{"compound": "MgCu2O3", "space_group": "#186", "system": "temperature: 300", "method": "ML-r2SCAN", "r2SCAN-BTE orientationally averaged lattice thermal conductivity at 300 K in the isotopically pure limit [W m⁻¹ K⁻¹]": 18.9}
{"compound": "SrAgScS3", "space_group": "P21/m", "method": "ML-r²SCAN+D4", "r2SCAN-BTE orientationally averaged lattice thermal conductivity at 300 K in the isotopically pure limit [W m⁻¹ K⁻¹]": 1.47}
{"compound": "Rb2Zn3S4", "space_group": "#72", "system": "T = 300 K", "method": "ML-r²SCAN+rVV10", "lattice thermal conductivity κ_l in the absence of isotopic disorder [W m⁻¹ K⁻¹]": 1.59}
{"compound": "GaAsTe", "space_group": "#148", "system": "T = 300 K", "method": "ML-r2SCAN", "lattice thermal conductivity κ_l in the absence of isotopic disorder [W m⁻¹ K⁻¹]": 3.4}
{"compound": "beryllium diiodide", "space_group": "#164", "system": "T = 300 K", "method": "ML-r²SCAN+rVV10", "lattice thermal conductivity κ_l in the absence of isotopic disorder [W m⁻¹ K⁻¹]": 2.61}
{"compound": "LiVRhIn", "space_group": "F-43m", "system": "at 300 K", "method": "ML-r2SCAN", "lattice thermal conductivity κ_l in the absence of isotopic disorder [W m⁻¹ K⁻¹]": 9.4}
{"compound": "BaNaScTe2Se", "space_group": "Cmcm", "system": "at 300 K", "method": "ML-r²SCAN+rVV10", "lattice thermal conductivity κ_l in the absence of isotopic disorder [W m⁻¹ K⁻¹]": 1.82}
{"compound": "CuAlSiSe4", "space_group": "I-4", "method": "ML-r²SCAN+rVV10", "r2SCAN-BTE orientationally averaged lattice thermal conductivity at 300 K in the isotopically pure limit [W m⁻¹ K⁻¹]": 6.7}
{"compound": "GeSi2Se6", "space_group": "#129", "system": "T = 300 K", "method": "ML-r²SCAN+rVV10", "lattice thermal conductivity κ_l in the absence of isotopic disorder [W m⁻¹ K⁻¹]": 2.29}
{"compound": "C26H34N2O4", "space_group": "P212121", "method": "ML-r2SCAN", "r2SCAN-BTE orientationally averaged lattice thermal conductivity at 300 K in the isotopically pure limit [W m⁻¹ K⁻¹]": 1.26}
{"compound": "Ba4Hf3SnO12", "space_group": "#2", "system": "T = 300 K", "method": "ML-r2SCAN", "lattice thermal conductivity κ_l in the absence of isotopic disorder [W m⁻¹ K⁻¹]": 4.4}
{"compound": "ZnAs4", "space_group": "#92", "method": "ML-r2SCAN", "r2SCAN-BTE orientationally averaged lattice thermal conductivity at 300 K in the isotopically pure limit [W m⁻¹ K⁻¹]": 1.33}
{"compound": "KPb2IO6", "space_group": "#4", "system": "T = 300 K", "method": "ML-r²SCAN+U", "lattice thermal conductivity κ_l in the absence of isotopic disorder [W m⁻¹ K⁻¹]": 0.79}
{"compound": "Y2SeO6", "space_group": "#19", "system": "T = 300 K", "method": "ML-r2SCAN", "lattice thermal conductivity κ_l in the absence of isotopic disorder [W m⁻¹ K⁻¹]": 4.3}
{"compound": "Zn3PI2Br", "space_group": "Pm", "system": "at 300 K", "method": "ML-r²SCAN+rVV10", "lattice thermal conductivity κ_l in the absence of isotopic disorder [W m⁻¹ K⁻¹]": 1.14}
{"compound": "K7Hg4TlTe4", "space_group": "P-43m", "method": "ML-r2SCAN", "r2SCAN-BTE orientationally averaged lattice thermal conductivity at 300 K in the isotopically pure limit [W m⁻¹ K⁻¹]": 0.322}
{"compound": "K2TlBiI6", "space_group": "#146", "system": "temperature: 300", "method": "ML-r²SCAN+rVV10", "r2SCAN-BTE orientationally averaged lattice thermal conductivity at 300 K in the isotopically pure limit [W m⁻¹ K⁻¹]": 0.272}
{"compound": "LaY2Al2Ga3O12", "space_group": "#14", "method": "ML-r2SCAN", "r2SCAN-BTE orientationally averaged lattice thermal conductivity at 300 K in the isotopically pure limit [W m⁻¹ K⁻¹]": 5.7}
{"compound": "Na4B6Sb11", "space_group": "#146", "method": "ML-r2SCAN", "r2SCAN-BTE orientationally averaged lattice thermal conductivity at 300 K in the isotopically pure limit [W m⁻¹ K⁻¹]": 0.44}
{"compound": "Ag2Sr2Pb2Mg3Ge4S16", "space_group": "#122", "system": "temperature: 300", "method": "ML-r2SCAN", "r2SCAN-BTE orientationally averaged lattice thermal conductivity at 300 K in the isotopically pure limit [W m⁻¹ K⁻¹]": 0.41}
{"compound": "Ba4In3Ga3Si2As14", "space_group": "#2", "method": "ML-r²SCAN+rVV10", "r2SCAN-BTE orientationally averaged lattice thermal conductivity at 300 K in the isotopically pure limit [W m⁻¹ K⁻¹]": 1.82}
{"compound": "Be8Zn2GaFeS12", "space_group": "Cm", "system": "temperature: 300", "method": "ML-r2SCAN", "r2SCAN-BTE orientationally averaged lattice thermal conductivity at 300 K in the isotopically pure limit [W m⁻¹ K⁻¹]": 12.4}
{"compound": "GdCuW2O8", "space_group": "#2", "method": "ML-r2SCAN", "r2SCAN-BTE orientationally averaged lattice thermal conductivity at 300 K in the isotopically pure limit [W m⁻¹ K⁻¹]": 2.10}
{"compound": "Cs2HgNiCl6", "space_group": "I4/mmm", "method": "ML-r²SCAN+rVV10", "r2SCAN-BTE orientationally averaged lattice thermal conductivity at 300 K in the isotopically pure limit [W m⁻¹ K⁻¹]": 0.69}